Machine-learning estimates, not calculations

When Fm-3m NbN(100) on I-42m V3S(110) is calculated with ML-predicted r2SCAN+rVV10, the work of separation is 3.99 J/m^2.
We ran ML-predicted r2SCAN+rVV10 on P-421c Pd4Se(100) on Fd-3m ZnAl2O4(110) (remark: this method failed a lab check: work of separation) and found that its work of separation is 1.46 J/m^2.
We ran ML-predicted r2SCAN+rVV10 on the Ag(100)/YP(100) interface and found that its work of separation is 1.37 J/m^2.
We ran ML-predicted r2SCAN+rVV10 on scheelite-structured CaMoO4(001) covered by CuAu(101) (remark: this method failed a lab check: a work of adhesion's change between two substrates) and found that its work of separation is 0.52 J/m^2.
When the Cu2ZnSiS4(010)/Rb2PtCl6(111) interface is calculated with ML-predicted r2SCAN+rVV10, the work of separation is 0.39 J/m^2.
We ran ML-predicted r2SCAN+rVV10 on P-6m2 WC(10-10) on R-3 NaBiO3(0001) (remark: this method failed a lab check: work of separation) and found that its work of separation is 0.39 J/m^2.
We ran ML-predicted r2SCAN+rVV10 on the MnPt(001)/ThNi2(10-11) interface and found that its work of separation is 3.54 J/m^2.
We ran ML-predicted r2SCAN+rVV10 on the W2B(101)/Nd(0001) interface and found that its work of separation is 3.42 J/m^2.
We ran ML-predicted r2SCAN+rVV10 on V(110) on MoN(10−11) (δ-MoN structure) (remark: this method has passed no lab check, and failed one on pairs that react) and found that its work of separation is 5.18 J/m^2.
When Pa-3 PdAs2(110) on Fd-3m ZrMo2(110) is calculated with ML-predicted r2SCAN+rVV10, the work of separation is 3.79 J/m^2.
We ran ML-predicted r2SCAN+rVV10 on the Ni3C(10-14)/Ag2SO4(011) interface (remark: this method failed a lab check: work of separation) and found that its work of separation is 2.07 J/m^2.
We ran ML-predicted r2SCAN+rVV10 on the ScGe(010)/InGaP2(100) [zincblende (110)] interface (remark: this method failed a lab check: work of separation) and found that its work of separation is 1.48 J/m^2.
When the HfSi(210)/ZrN(100) interface is calculated with ML-predicted r2SCAN+rVV10, the work of separation is 1.73 J/m^2.
We ran ML-predicted r2SCAN+rVV10 on the Sn(101)/MoSi2(110) interface and found that its work of separation is 1.72 J/m^2.
We ran ML-predicted r2SCAN+rVV10 on the V2AlC(0001)/TlSbTe2(0001) interface (remark: this method failed a lab check: work of separation) and found that its work of separation is 0.94 J/m^2.
We ran ML-predicted r2SCAN+rVV10 on TiSi2(111) (C54 type) covered by Al(111) (remark: this method has passed no lab check, and failed one on pairs that react) and found that its work of separation is 1.75 J/m^2.